1. CaSb₂O₄ (C2, No. 5), V_O⁰: ML-r²SCAN+U total magnetic moment change ΔM upon vacancy formation 0.003 Bohr magnetons
2. CaSnCoF6 (P-31c): ML-r²SCAN+U shifted to the HSE06 gap α at 589 nm (direct transitions only) 0.0 per μm
3. intermetallic Rh₂Al₁₃ (P1̄, No. 2): ML-r2SCAN bulk resistivity × electron mean free path 14.5 ×10⁻¹⁶ Ω m²
4. Ba₉Ca₇Cu₃Sb₁₄ (barium calcium copper antimonide) (R3m, No. 160): ML-r²SCAN+rVV10 450 nm reflectance 35.9 %
5. Li₄Ge₅O₁₂ (P1̄, No. 2): ML-r²SCAN shifted to the HSE06 gap+SOC photon energy at which the direct absorption coefficient reaches 10 μm⁻¹ 6.05 eV
6. NaCl-type NaI: ML-r²SCAN+SOC SOC-corrected r2SCAN band gap 4.20 eV
7. film of R3̄m SrZrN₂ (101̄4) on Fm3̄m CeO₂ (110): ML-r²SCAN+rVV10 with HSE06 band edges E_c(SrZrN₂) - E_c(CeO₂) -0.27 eV
8. intermetallic TiTaBi₂ (Cmce, No. 64): ML-r²SCAN+rVV10 optical dielectric constant (real part, 633 nm) 4.7